These calculated values have been blurred a little, so none is exact

At the approximate HSE06 level, the nearest-neighbour pair of the O vacancy and the O vacancy in sapphire (Al2O3) shows a location of ε(+2/+1) above the valence band edge of 3.38 eV.
At the approximate HSE06 level, Mn on Ga's site next to interstitial F in wurtzite GaN [P63mc] (remark: Mn_Ga–F_i can rearrange into a lower defect; F_i can rearrange into a lower defect) shows an energy gain upon Mn_Ga(+1) + F_i(-1) → Mn_Ga–F_i(0) of 1.27 eV.
According to approximate HSE06, a N_O substitution paired with yttrium at a titanium site in anatase TiO2 [I41/amd] (remark: N_O–Y_Ti(+4) has rearranged away from the named sites; N_O–Y_Ti(+4) may not be converged; the host may rearrange around N_O–Y_Ti(+4)) has a transition level above valence band (+4/+1) of 1.7 eV.
According to approximate HSE06, a complex of Nb replacing a Hf atom and Si replacing a Hf atom in monoclinic HfO2 has a transition level for -2/-3 relative to the VBM of 5.01 eV.
According to approximate HSE06, B at a site normally held by Ga and Zn substituting for Ga side by side in zinc-blende GaAs has a E_B (neutral) of 0.13 eV.
According to approximate HSE06, the interstitial Au atom [+1] in SiC [P63mc] (4H) has a migration barrier (within the (0 0 1) plane) of 0.75 eV.
According to approximate r2SCAN, the interstitial Na atom in the +1 charge state in AlN [P63mc] (wurtzite) (remark: r2SCAN's barrier changed by +0.40 eV from the smaller supercell to the larger, so it may not be converged in the cell's size) has a migration barrier (within the (0 0 1) plane) of 1.92 eV.
According to approximate HSE06, the La_Zr-Ti_Hf pair in Hf0.5Zr0.5O2 in hafnia's polar orthorhombic form, with Hf and Zr in alternate (001) planes (remark: the host may rearrange around La_Zr–Ti_Hf(+1)) has a pair binding energy (La_Zr(0) + Ti_Hf(+1) → La_Zr–Ti_Hf(+1)) of 0.39 eV.
According to approximate HSE06, Ga substituting for Zr and Nb occupying one Zr site on neighbouring sites in monoclinic ZrO2 [P21/c] has a neutral binding energy of 3.52 eV.
At the approximate HSE06 level, Si interstitial, q = +2 in litharge-type SnO (remark: r2SCAN's barrier changed by +0.76 eV from the smaller supercell to the larger, so it may not be converged in the cell's size; The r2SCAN search in 216 sites also met a path whose top is at only about 1.3 eV) shows a diffusion barrier (within the (0 0 1) plane) of 1.82 eV.
At the approximate HSE06 level, a complex of C substituting for O and Ge replacing a Ga atom in β-Ga2O3 shows a charge-conserving binding energy for C_O(0) + Ge_Ga(+1) → C_O–Ge_Ga(+1) of 0.47 eV.
At the approximate HSE06 level, the first-neighbour pair formed by one P atom in place of a host Si atom and a vacancy left by a missing O atom in α-quartz SiO2 shows a binding energy (positive if they attract) (P_Si(-1) + v_O(0) → P_Si–v_O(-1)) of 1.28 eV.
At the approximate HSE06 level, substitutional Au on the Si sublattice next to interstitial F in silicon shows a binding energy when E_F lies at the conduction band's bottom of 0.51 eV.
According to approximate HSE06, the V_In-V_P complex in zinc-blende InP has a E(0/-2) − E_VBM of 0.73 eV.
At the approximate HSE06 level, Si in interstitial configuration, q = +2 in cubic BN shows a migration barrier (in all three dimensions) of 4.35 eV.
At the approximate HSE06 level, a nearest-neighbor pair of P replacing a Te atom and P on the Te site in zinc-blende CdTe (remark: the host may rearrange around P_Te(+1)) shows an energy gain upon P_Te(+1) + P_Te(+1) → P_Te–P_Te(+2) of 0.84 eV.